{"formula": "SrCdF4", "sg": "I41/a", "xc": "ML-r2SCAN", "effective hole mass [m₀]": 9}
{"formula": "ordered Ge0.5Si0.5", "sg": "I41/amd", "case": "(0 0 1) slab", "xc": "ML-r2SCAN+rVV10", "surface energy [J m-2]": 1.3}